A fitted model's guesses for materials that may not exist (not calculations):

[ML-HSE06] Sr2GeAs2 (space group P21/c): predicted bandgap = 0.97 eV
[ML-r2SCAN] interface between Y3Au and Al2O3 (remark: a learned potential made the glass): unrelaxed W_sep = 3.66 J/m²